Estimates for ideal, clean interfaces

Formula & Functional & Work of separation [J/m^2] \\
\hline
LiF(100) (Fm3̄m) with a MgSe₂(100) (Pa3̄) overlayer & ML-r²SCAN+rVV10 & 0.26 \\